Task: estimate the ML-r²SCAN, quasi-harmonic to first order result for HfNbSi (P4/nmm).
Answer: mean linear thermal expansion at 300 K by r2SCAN 6.4 10⁻⁶/K

Q: What does ML-r²SCAN, quasi-harmonic to first order give for Y6CSe2 (P21/c)?
A: The mean linear thermal expansion at 300 K by r2SCAN is 10.5 10⁻⁶/K.

Task: estimate the ML-r2SCAN result for Be2Si2C3 (I-4m2).
Answer: mean linear thermal expansion at 300 K 4.3 ppm/K

Q: What does ML-r²SCAN, quasi-harmonic to first order give for W4P3Te2 (R3m)?
A: The mean linear thermal expansion at 300 K by r2SCAN is 7.3 10⁻⁶/K.

Task: estimate the ML-r²SCAN, quasi-harmonic to first order result for Zr2In4C5 (R-3m).
Answer: mean linear thermal expansion at 300 K by r2SCAN 8.6 10⁻⁶/K

Task: estimate the ML-r2SCAN result for Hf3SnO8 (P2/c).
Answer: mean linear thermal expansion at 300 K 4.4 ppm/K

Q: What does ML-r²SCAN, quasi-harmonic to first order give for ytterbium arsenate (I41/amd)?
A: The mean linear thermal expansion at 300 K by r2SCAN is 4.5 10⁻⁶/K.

Q: What does ML-r2SCAN give for Sr3Bi3Sb4Au5 (Imm2)?
A: The mean linear thermal expansion at 300 K is 16.9 ppm/K.

Task: estimate the ML-r²SCAN, quasi-harmonic to first order result for Ca2MoC2 (R-3).
Answer: mean linear thermal expansion at 300 K by r2SCAN 8.9 10⁻⁶/K

Q: What does ML-r²SCAN, quasi-harmonic to first order give for BaMgSi (P4/nmm)?
A: The mean linear thermal expansion at 300 K by r2SCAN is 15.4 10⁻⁶/K.

Q: What does ML-r2SCAN give for bismuth sodium titanate (Pmc21)?
A: The mean linear thermal expansion at 300 K is 9.8 ppm/K.

Q: What does ML-r²SCAN+rVV10, quasi-harmonic to first order give for FeMn (P-6m2)?
A: The mean linear thermal expansion at 300 K by r2SCAN is 14.0 10⁻⁶/K.

Task: estimate the ML-r²SCAN, quasi-harmonic to first order result for Tb2BeGe2 (P4/mbm).
Answer: mean linear thermal expansion at 300 K by r2SCAN 11.3 10⁻⁶/K

Task: estimate the ML-r²SCAN, quasi-harmonic to first order result for Mo3Ga (Pm-3n).
Answer: mean linear thermal expansion at 300 K by r2SCAN 6.1 10⁻⁶/K

Task: estimate the ML-r2SCAN result for Sc15VC8 (P3m1).
Answer: mean linear thermal expansion at 300 K 7.4 ppm/K

Q: What does ML-r²SCAN, quasi-harmonic to first order give for SmCrTeO6 (P-31c)?
A: The mean linear thermal expansion at 300 K by r2SCAN is 4.0 10⁻⁶/K.